## K2Li2GeO4 (I-4m2)
ML-r²SCAN results
bulk elastic modulus: 59 GPa

## CaRu2Sn (Fm-3m)
ML-r²SCAN results
ħω_p: 4.85 eV

## cubic Pr2O3, Pr vacancy hopping, ion charge: 3, path: the easiest
ML-HSE06 on a learned potential's paths results
diffusion barrier: 2.32 eV

## Cu2GeS3 (Cc), at 300 K
ML-r²SCAN results
isotope-pure lattice thermal conductivity (LTC): 5.9 W/mK

## LaScO3/AgNb0.25Sb0.75O3 on BaSn0.25Ti0.75O3(001)
an ML model of a dielectric-dependent hybrid with spin–orbit coupling results
remark: this method failed a lab check
CBO (AgNb0.25Sb0.75O3 relative to LaScO3): -3.67 eV

## orthorhombic Sc2Se3(001)/cubic BeS(110) junction
ML-r2SCAN+rVV10 results
remark: this method failed a lab check
work of separation: 0.48 J/m²

## amorphous Ga2O3-HfO2 (molar ratio 38.9:61.1)
ML-r2SCAN+rVV10 results
remark: a learned potential made the glass
E-modulus: 128 GPa

## Rb2KTaSe4 (I-42m)
ML-r2SCAN+rVV10 results
E_form: -1.29 eV atom⁻¹

## Rb2TaNbO6 (R3), Ti_Ta
an ML model of the study of a defect (r2SCAN, against HSE06's band edges, with one trapped carrier's self-interaction removed) results
remark: further charges may be stable
defect formation energy at mid-gap under the most favorable growth conditions: 0.37 eV

## NdSnF7 (P21), (10-1)-oriented surface, from the bulk band edges
ML-r²SCAN results
remark: 4f levels left out
ionization potential (IP): 10.61 eV

## Fe4Ni15Si (P4/mmm), neutral Ni vacancy, Ni-rich
ML-r²SCAN results
ΔE_f: 1.53 eV

## Ga0.5In0.5Sb/Mg0.5625Zn0.4375Se heterojunction, strained to In0.25Al0.75Sb (001)
ML-HSE06 with spin–orbit coupling results
remark: this method failed a lab check
VBO (In0.5Ga0.5Sb relative to Zn0.4375Mg0.5625Se): 1.69 eV

## SrCaSiS4 (Ama2), Th_Ca
ML-HSE results
remark: further charges may be stable
(+1/0) defect level above the top of the valence band: 3.35 eV

## LiZn2TeSe4 (I-42m)
ML-r2SCAN+rVV10 results
E_form: -0.57 eV atom⁻¹

## AuCu3 deposited on Ge(110)
ML-r2SCAN with HSE06 band edges results
remark: this method failed a lab check
E_c − E_F at the interface: 0.59 eV

## MgSe/GaAs0.0625Sb0.9375 on ZnTe(001)
ML-HSE06 with spin–orbit coupling results
remark: this method failed a lab check
CBO (GaAs0.0625Sb0.9375 relative to MgSe): -0.35 eV